These calculated values have been blurred a little, so none is exact

| compound | space group | case | theory | remark | result |
|---|---|---|---|---|---|
| 4H-SiC | - | F on C's site next to Mg on Si's site | approximate HSE06 | - | binding energy of the +1 complex 3.99 eV |
| BAs | - | Ga on interstitial sites, q = +1, zinc-blende | approximate r2SCAN | r2SCAN's barrier changed by -0.38 eV from the smaller supercell to the larger, so it may not be converged in the cell's size; In r2SCAN a form with the displaced host atom further from the guest, or the host further rearranged, lies up to 0.8 eV below the lowest compact form; The lowest form's or the saddle's largest moves, in the smaller cell and then in HSE06, add up to over 0.8 Å, so HSE06's value is less sure | rate-limiting migration barrier (in all three dimensions) 1.45 eV |
| wurtzite ZnO | - | Ga_Zn substitution next to gallium replacing a zinc atom | approximate HSE06 | - | energy gain upon Ga_Zn(+1) + Ga_Zn(+1) → Ga_Zn–Ga_Zn(+2) -0.78 eV |
| β-Si3N4 | P63/m | V_N vacancy beside substitutional aluminum on the silicon sublattice | approximate HSE06 | - | binding energy evaluated at the conduction band's bottom -1.45 eV |